Estimates for ideal, clean interfaces

estimated r2SCAN+rVV10 run on monoclinic CuAl (11-2)/cubic NdSe (100) finished: work of separation (WoS) = 1.61 J/m2